Machine-learning estimates, not calculations

Cu(111) on VC(110) (rock salt structure) by surrogate r²SCAN+rVV10 (remark: this method has passed no lab check, and failed one on pairs that react) => work of separation 3.71 J/m2
film of LaSeF(10-10) on MgGeP2(001) by surrogate r²SCAN+rVV10 => work of separation 0.86 J/m2
film of PrPt2(111) on TiAlN2(001) [rock salt (100)] by surrogate r²SCAN+rVV10 => work of separation 2.22 J/m2
film of hexagonal Co(10-10) on MoSi2(001) by surrogate r²SCAN+rVV10 => work of separation 3.93 J/m2
film of RuIn3(101) on Nd2O3(0001) by surrogate r²SCAN+rVV10 => work of separation 0.89 J/m2
Cmcm NiB(010) on R-3m RbNdSe2(10-11) by surrogate r²SCAN+rVV10 (remark: this method failed a lab check: work of separation) => work of separation 0.61 J/m2
P63/mmc Ti2GaN(0001) on P42/nmc HfO2(001) by surrogate r²SCAN+rVV10 (remark: this method failed a lab check: work of separation) => work of separation 3.18 J/m2
film of RbF(100) on InAs(100) by surrogate r²SCAN+rVV10 => work of separation 0.4 J/m2
Cmcm HfGe2(021) on P63/mmc MnBi(10-10) by surrogate r²SCAN+rVV10 => work of separation 1.23 J/m2
film of ZrTe3(001) on orthorhombic SrZrO3(001) by surrogate r²SCAN+rVV10 (remark: this method failed a lab check: work of separation) => work of separation 0.45 J/m2
P63/mcm Y5Si3(10-10) on P63/mmc TaS2(0001) by surrogate r²SCAN+rVV10 => work of separation 2.71 J/m2
film of CuCl(110) on cubic ZnS(100) by surrogate r²SCAN+rVV10 => work of separation 0.76 J/m2
film of ZrTe5(010) on Ge2As2Te5(0001) by surrogate r²SCAN+rVV10 (remark: this method failed a lab check: work of separation) => work of separation 0.24 J/m2
film of TiC(100) on CsF(100) by surrogate r²SCAN+rVV10 (remark: this method failed a lab check: work of separation) => work of separation 0.48 J/m2
film of Y3Ge5(010) on Sr(0001) by surrogate r²SCAN+rVV10 => work of separation 1.5 J/m2
I4/mmm Y2BiO2(101) on P4/mmm FePt(101) by surrogate r²SCAN+rVV10 => work of separation 1.48 J/m2